Surrogate-model predictions for possibly hypothetical materials (not first-principles results).

ML-r2SCAN with spin–orbit coupling predicts that HfSn2CO8 in P-4m2 has a SOC-induced valence-band spin splitting of 0.04 meV. ML-r2SCAN with spin–orbit coupling predicts that CsNaMoS4 in Pnma has a SOC-induced valence-band spin splitting of 0.00 meV. ML-r2SCAN with spin–orbit coupling gives ZrSr$_{2}$N$_{3}$ in P$\bar{1}$ a SOC-induced valence-band spin splitting of 0.00 meV. ML-r2SCAN with spin–orbit coupling gives In$_{5}$AgTe$_{8}$ in P$\bar{4}$2m a SOC-induced valence-band spin splitting of 0.00 meV. ML-r2SCAN with spin–orbit coupling gives C20H17ClS2 in P1 a SOC-induced valence-band spin splitting of 0.03 meV. ML-r2SCAN with spin–orbit coupling predicts that Hf$_{7}$C$_{2}$ZnI$_{12}$ in P$\bar{1}$ has a SOC-induced valence-band spin splitting of 0.00 meV. ML-r2SCAN with spin–orbit coupling predicts that SrNaF$_{3}$ in Cmcm has a SOC-induced valence-band spin splitting of 0.00 meV. ML-r2SCAN with spin–orbit coupling gives AgLuRb$_{2}$Br$_{3}$Cl$_{3}$ in Pma2 a SOC-induced valence-band spin splitting of 1.48 meV. ML-r2SCAN with spin–orbit coupling gives Cs3Ge2Br4Cl3 in Imm2 a SOC-induced valence-band spin splitting of 0.03 meV. ML-r2SCAN with spin–orbit coupling predicts that TlKRb$_{2}$F$_{6}$ in Fm$\bar{3}$m has a SOC-induced valence-band spin splitting of 0.00 meV. ML-r2SCAN with spin–orbit coupling predicts that Ba$_{7}$ZrFe$_{6}$O$_{18}$ in R$\bar{3}$ has a SOC-induced valence-band spin splitting of 0.00 meV. ML-r2SCAN with spin–orbit coupling predicts that C$_{6}$H$_{5}$Nb$_{3}$Pd in Pc has a SOC-induced valence-band spin splitting of 5.96 meV.